Rough figures, taken from calculations and perturbed at random

crystal; space group; case; functional; remark; result
2H-MoS2; P63/mmc; Cl on S's site next to O on S's site; approximate HSE; -; binding energy (positive if they attract) (Fermi level at mid-gap) -0.57 eV
wurtzite AlN; P63mc; C on N's site next to Sc on Al's site; approximate HSE; -; binding energy (positive if they attract) (C_N(0) + Sc_Al(0) → C_N–Sc_Al(0)) 0.62 eV
cubic Sc2O3; Ia-3; (V_Sc–H_i) defect complex; approximate HSE; the host may rearrange around v_Sc–H_i(+1); binding energy (positive if they attract) (v_Sc(0) + H_i(+1) → v_Sc–H_i(+1)) 1.09 eV
monoclinic InGaZnO4; P2/m; (Sn_In–V_In) defect complex, alloy with ordered site occupancy; approximate HSE; -; binding energy (positive if they attract) (Sn_In(+1) + v_In(-2) → Sn_In–v_In(-1)) 1.01 eV
CaF2; Fm-3m; Y on Ca's site next to a vacancy of F; approximate HSE; the host may rearrange around Y_Ca(-1); binding energy (positive if they attract) (Fermi level at the conduction band's bottom) -0.02 eV
diamond cubic Si; Fd-3m; B on Si's site next to interstitial Li; approximate HSE; -; binding energy (positive if they attract) (B_Si(-1) + Li_i(+1) → B_Si–Li_i(0)) -0.07 eV
zincite (ZnO); -; (Al_Zn–Ga_Zn) defect complex; approximate HSE; -; binding energy (positive if they attract) (Fermi level at mid-gap) -0.47 eV
tungstenite (WS2); P63/mmc; (C_S–V_W) defect complex; approximate HSE; -; binding energy (positive if they attract) (between neutral defects) 2.05 eV